Output of a DFT surrogate for materials that may not exist (not simulated directly):

When Ge covered by amorphous Ta0.8La0.2O2.3 is calculated with ML-r²SCAN with hybrid band edges (remark: a learned potential made the glass; this method failed a lab check), the electron barrier is 1.93 eV.

We ran ML-r²SCAN+rVV10 on monolayer α-In2Se3 (tetrahedral In down) on Cu(100) and found that its unrelaxed work of separation is 0.85 J/m².

We ran ML-r²SCAN+rVV10 on Ca3Au2As4 (C2/m) and found that its plasma frequency is 2.62 eV.

When KGeO(PO4) (Pna21) is calculated with ML-r2SCAN, the mean electron mass is 0.49 electron masses.